Estimates, from a fitted model

# ML-estimated band gap [eV]
AgAl3K2Se6, 2.8
NaCs2BiBr6, 2.6
GdV0.97P0.03O4, 3.8
cesium hafnium bromide, 4.2
InH7C3Se2, 3.1
CuGaNd3S7, 2.4
Zr7Ti0.2Sn0.8O16, 4.7
NiCuCeS3, 0.9
Fe2LaAsO6, 2.2
In2Y3Nd7S18, 1.9
BS2N2Cl, 3.0
Cs2NaBiBr0.5I5.5, 1.9
SnAlAsSe, 1.0
Cs2CdGe3Te8, 1.1
MnSiC2, 1.3
SmB(PO4)2, 7.8
Si2Ga3Ag7Ge3S18, 2.8
ZrAgS4Rh [Imma], 1.2
Ru0.95Hf0.05S1.96, 1.4
SnPbS0.8Se1.2, 0.67
Ba2GeSb3.88Bi0.12S10, 2.0
GaAs0.69P0.31, 1.8
PdNCl, 1.6
Sb3Ru, 0.17